Estimated by a model fitted to DFT

At the estimated r²SCAN+rVV10 level, trigonal silica(01-11) with a tetragonal titanium aluminide (101) overlayer (remark: this method failed a lab check: work of separation) shows a work of separation of 2.21 J/m².
At the estimated r²SCAN+rVV10 level, cubic scandium trialuminide (110) with a B2 ErMg(100) overlayer shows a work of separation of 2.38 J/m².
At the estimated r²SCAN+rVV10 level, fcc platinum(110) with a cubic YPd3(111) overlayer shows a work of separation of 3.71 J/m².
According to estimated r²SCAN+rVV10, cubic indium antimonide (110) with a cubic SrMg(110) overlayer (remark: this method failed a lab check: work of separation) has a work of separation of 1.31 J/m².
According to estimated r²SCAN+rVV10, Fm-3m CoSi2(111) on Pm-3m Fe4N(100) has a work of separation of 4.17 J/m².
According to estimated r²SCAN+rVV10, I4/mmm Mn2Au(103) on Fm-3m Pt(111) has a work of separation of 4.11 J/m².
According to estimated r²SCAN+rVV10, hexagonal tungsten disulfide (0001) with a L12 trinickel silicide (111) overlayer (remark: this method failed a lab check: work of separation) has a work of separation of 0.9 J/m².
According to estimated r²SCAN+rVV10, I-42d CuAlTe2(110) on R-3m RbNdS2(0001) has a work of separation of 0.25 J/m².